Estimates for ideal, clean interfaces

We ran surrogate r2SCAN+rVV10 on Im-3m Fe(111) on R-3c Al2O3(0001) (remark: this method failed a lab check: work of separation) and found that its work of separation W_sep is 1.56 J/m2. When a film of Cr₂AlC(0001) on InF₃(011̄2) is calculated with surrogate r2SCAN+rVV10 (remark: this method failed a lab check: work of separation), the work of separation W_sep is 2.62 J/m2. We ran surrogate r2SCAN+rVV10 on a film of W₅Si₃(101) on trigonal SiO₂(101̄0) (remark: this method failed a lab check: work of separation) and found that its work of separation W_sep is 2.92 J/m2. We ran surrogate r2SCAN+rVV10 on Ir(111) on PbF2(111) (fluorite structure) (remark: this method failed a lab check: a work of adhesion's change between two substrates) and found that its work of separation W_sep is 0.86 J/m2.